Cr2Se3 (P-1), neutral chromium vacancy, Cr-rich chemical potentials; ML-r2SCAN+rVV10; defect formation energy 2.94 eV